Surrogate-model predictions for possibly hypothetical materials

crystal & space group & system & functional & result \\
\hline
Ba₅Sr₄Mg & #123 & - & ML-r²SCAN & best-axis ρλ 38.9 ×10⁻¹⁶ Ω m² \\
Sr4LaAs8Pd3Rh20 & P4/mmm & - & ML-r²SCAN & largest principal value of ω_p 3.34 eV \\
Fr₂PuI₆ & #225 & - & ML-r2SCAN+rVV10 shifted to the HSE06 gap & n(589 nm) 2.15 \\
CaHfN2 & Pmmn & at 300 K & ML-r²SCAN & percentage contribution of tunneling to thermal conductivity 2.7 \\